W3TiSe6O2 (P3m1) by ML-r2SCAN and r2SCAN+rVV10 → clamped-ion dielectric permittivity ε(∞) 12
CsHoBeSe₃ (Cmcm) by ML-hybrid DFT (HSE06) → clamped-ion dielectric permittivity ε(∞) 4.7
RhGeS (P2₁) by ML-hybrid DFT (HSE06) → clamped-ion dielectric permittivity ε(∞) 18
Sr₅Ca₅Ir₂Pd₂O₂₀ (Pmm2) by ML-PBEsol+U → clamped-ion dielectric permittivity ε(∞) 6.8
Cs₁₃Fe₁₇O₃₂ (I4̄) by ML-hybrid DFT (HSE06) → clamped-ion dielectric permittivity ε(∞) 3.6
Bi₂Tl₄O₉ (P3̄c1) by ML-hybrid DFT (HSE06) → clamped-ion dielectric permittivity ε(∞) 6.3
YRhW₃O₁₂ (R3̄) by ML-hybrid DFT (HSE06) → clamped-ion dielectric permittivity ε(∞) 3.1
Mg₂Si₂AsP₃ (C2) by ML-r2SCANh → clamped-ion dielectric permittivity ε(∞) 7.7